These calculated values have been blurred a little, so none is exact.

For yttrium-vacancy-assisted migration of yttrium-site hafnium in rhombohedral yttrium oxyfluoride (2- charge state), the approximate HSE06 maximum saddle-point energy of jumps in which the solute moves is 3.0 eV.
The maximum saddle-point energy of jumps in which the solute moves obtained with approximate HSE06 for nitrogen-vacancy-assisted migration of nitrogen-site arsenic in hexagonal boron nitride (1+ charge state) is 3.3 eV.
Modelling tellurium-vacancy-assisted migration of tellurium-site phosphorus in zinc-blende ZnTe (1- charge state) with approximate r²SCAN, one finds that the maximum saddle-point energy of jumps in which the solute moves is 2.0 eV.
According to approximate HSE06, the maximum saddle-point energy of jumps in which the solute moves for hafnium-vacancy-assisted migration of hafnium-site tungsten in monoclinic hafnia (2- charge state) (remark: The r2SCAN search in the smaller supercell gave a path whose top lies 0.2 eV above this path's highest saddle in that same cell) equals 3.58 eV.
The maximum saddle-point energy of jumps in which the solute moves for silicon-vacancy-assisted migration of silicon-site gallium in 3C-silicon carbide (2- charge state, unpaired electrons: 3) (remark: The lowest form has the vacancy as far from the guest as the definition allows, so they may repel, and be kept together only by the definition; If the spin changes on the way, to 1 unpaired electrons, the barrier in r2SCAN could be as low as 3.69 eV; If the spin changes on the way, to 1 unpaired electrons, the barrier in HSE06 could be as low as 3.60 eV), according to approximate r²SCAN, is 2.75 eV.
The approximate HSE06 result for the maximum saddle-point energy of jumps in which the solute moves of yttrium-vacancy-assisted migration of yttrium-site iron in bixbyite yttria (3- charge state, unpaired electrons: 5) is 2.58 eV.
We report the approximate HSE06 maximum saddle-point energy of jumps in which the solute moves for Zr migration by the vacancy mechanism in SnO2 (P42/mnm, rutile, on Sn's site, paired with a vacancy of Sn, charge -4) as about 3.17 eV.
Result for calcium-vacancy-assisted migration of calcium-site beryllium in fluorite-type calcium fluoride (2- charge state), approximate HSE06 level, maximum saddle-point energy of jumps in which the solute moves: 0.17 eV.
The maximum saddle-point energy of jumps in which the solute moves obtained with approximate HSE06 for aluminum-vacancy-assisted migration of aluminum-site beryllium in zinc-blende aluminum arsenide (4- charge state) (remark: The guest and the vacancy have formal charges of one sign, so they may repel, and be kept together only by the definition) is about 1.52 eV.
The approximate HSE06 functional places the maximum saddle-point energy of jumps in which the solute moves for sulfur-vacancy-assisted migration of sulfur-site chlorine in bulk 2H-molybdenum disulphide (1+ charge state) (remark: In r2SCAN, at the highest saddle, a mostly empty level lies below the host's valence edge, so the defect may not quite hold this charge there) at 2.88 eV.
We report the approximate r²SCAN maximum saddle-point energy of jumps in which the solute moves for selenium-vacancy-assisted migration of selenium-site chlorine in zinc-blende ZnSe (3+ charge state) (remark: The guest and the vacancy have formal charges of one sign, so they may repel, and be kept together only by the definition) as about 0.49 eV.
At the approximate HSE06 level, the maximum saddle-point energy of jumps in which the solute moves for F migration by the vacancy mechanism in ZnO (P63mc, wurtzite, on O's site, paired with a vacancy of O, charge +3) (remark: The guest and the vacancy have formal charges of one sign, so they may repel, and be kept together only by the definition; The lowest form's or the saddle's largest moves, in the smaller cell and then in HSE06, add up to over 0.8 Å, so HSE06's value is less sure) is about 0.9 eV.
The approximate r²SCAN maximum saddle-point energy of jumps in which the solute moves for nickel-vacancy-assisted migration of nickel-site copper in fcc nickel is 1.24 eV.
For phosphorus-vacancy-assisted migration of phosphorus-site arsenic in zinc-blende indium phosphide (1+ charge state), approximate r²SCAN gives the maximum saddle-point energy of jumps in which the solute moves as 2.5 eV.
